compound; space group; case; functional; result
TlCl3 (thallic chloride); #148; temp. 300 K; ML-r²SCAN+U+rVV10; lattice thermal conductivity κl in the absence of isotopic disorder 1.09 W/m-K
B3Ge3O24Ti6Y; #15; -; ML-DFT (r2SCAN); isotropic average of the lattice thermal conductivity tensor at room temperature without isotopic disorder (phonon Boltzmann equation, r2SCAN meta-GGA) 3.9 W/m-K
CaGa2S4; Fddd; -; ML-r²SCAN+rVV10; isotropic average of the lattice thermal conductivity tensor at room temperature without isotopic disorder (phonon Boltzmann equation, r2SCAN meta-GGA) 2.72 W/m-K
RbSc5Se8; #12; temp. 300 K; ML-DFT (r2SCAN); lattice thermal conductivity κl in the absence of isotopic disorder 1.41 W/m-K
AgAs2InNa2; #72; -; ML-r²SCAN+rVV10; isotropic average of the lattice thermal conductivity tensor at room temperature without isotopic disorder (phonon Boltzmann equation, r2SCAN meta-GGA) 0.82 W/m-K
Ag2Ga2S3Se; #5; temp. 300 K; ML-DFT (r2SCAN); lattice thermal conductivity κl in the absence of isotopic disorder 0.71 W/m-K
La2O6Zn; #2; temp. 300 K; ML-DFT (r2SCAN); lattice thermal conductivity κl in the absence of isotopic disorder 3.7 W/m-K
Ag3TlNd4Te8; R-3m; temperature: 300; ML-r²SCAN+rVV10; isotropic average of the lattice thermal conductivity tensor at room temperature without isotopic disorder (phonon Boltzmann equation, r2SCAN meta-GGA) 0.55 W/m-K
Ba4V2PtO7; R3; at 300 K; ML-r²SCAN+U; lattice thermal conductivity κl in the absence of isotopic disorder 1.68 W/m-K
CrO8SbSr4; #65; temp. 300 K; ML-r²SCAN+U; lattice thermal conductivity κl in the absence of isotopic disorder 4.0 W/m-K
Ag2BeGeS4; #31; temp. 300 K; ML-DFT (r2SCAN); lattice thermal conductivity κl in the absence of isotopic disorder 1.37 W/m-K
Cs2Mg3SnSe6; C2/c; temperature: 300; ML-r²SCAN+rVV10; isotropic average of the lattice thermal conductivity tensor at room temperature without isotopic disorder (phonon Boltzmann equation, r2SCAN meta-GGA) 0.58 W/m-K